# ML estimates (not first-principles results)

[ML-r2SCAN+rVV10] monoclinic Sr₁₅Mo₁₅F₃O (P2₁, #4): formation energy per atom = -0.5 eV atom⁻¹
[ML-r2SCAN] tetragonal BiSnGdO (P4/nmm, #129): formation energy per atom = -1.6 eV atom⁻¹
[ML-r2SCAN] triclinic Ti₂ScLa₂Sr₂SbO₁₂ (P-1, #2): formation energy per atom = -3.3 eV atom⁻¹
[ML-r2SCAN+rVV10] VSb3Te8 (I41md): formation energy per atom = -0.1 eV atom⁻¹
[ML-r2SCAN+U] orthorhombic V₆Li₂O₁₃ (Cmmm, #65): formation energy per atom = -2.4 eV atom⁻¹
[ML-r2SCAN+rVV10] orthorhombic YGeTe₄ (Cmc2₁, #36): formation energy per atom = -0.7 eV atom⁻¹
[ML-r2SCAN] rhombohedral Sc₄CH₃ (R-3m, #166): formation energy per atom = -0.6 eV atom⁻¹
[ML-HSEsol] tetragonal InAgRaP₂ (I-4m2, #119): formation energy per atom = -0.6 eV atom⁻¹
[ML-r2SCAN+rVV10] tetragonal Mg₃Ta₂Zr₂ (P4mm, #99): formation energy per atom = 0.0 eV atom⁻¹
[ML-r2SCAN] tetragonal Ti₂BaRb₂O₆ (I4/mmm, #139): formation energy per atom = -2.9 eV atom⁻¹
[ML-r2SCAN] YMnSnRuC (P-43n): formation energy per atom = -0.3 eV atom⁻¹
[ML-r2SCAN+rVV10] trigonal ZrCuNaCl₆ (P-31c, #163): formation energy per atom = -1.8 eV atom⁻¹